Machine-learning estimates (not simulated directly)

* ZrNiRhCu in Imm2: ML-DFT-r2SCAN K$_{0}$ 184 GPa
* monoclinic Li$_{4}$LaY$_{3}$Ga$_{4}$Sb$_{4}$O$_{24}$ in Pc, #7: ML-r2SCAN+rVV10 K$_{0}$ 165 GPa
* tetragonal SmRh$_{2}$Si$_{2}$ in I4/mmm, #139: ML-DFT-r2SCAN K$_{0}$ 160 GPa
* rhombohedral YScPt$_{4}$Al$_{2}$ in R-3m, #166: ML-DFT-r2SCAN K$_{0}$ 136 GPa
* triclinic Sr$_{2}$Ag$_{8}$Bi$_{2}$Te$_{9}$ in P1, #1: ML-DFT-r2SCAN K$_{0}$ 33.9 GPa
* monoclinic CoCu$_{2}$GeAs$_{3}$ in C2/m, #12: ML-r2SCAN+rVV10 K$_{0}$ 102 GPa
* monoclinic LiAl$_{4}$C$_{4}$ in P2$_{1}$/m, #11: ML-DFT-r2SCAN K$_{0}$ 131 GPa
* trigonal Cr$_{2}$TiO$_{8}$ in P-3, #147: ML-r2SCAN+rVV10 K$_{0}$ 28.5 GPa
* tetragonal YbOIn$_{5}$ in P4/mmm, #123: ML-DFT-r2SCAN K$_{0}$ 57 GPa
* Ba4Al2FeCo2Ni in C2/m: ML-DFT-r2SCAN K$_{0}$ 21.9 GPa
* HgCdTeSe in I212121: ML-r2SCAN+rVV10 K$_{0}$ 47.3 GPa
* Cr2SnC in P63/mmc: ML-DFT-PBEsol K$_{0}$ 175 GPa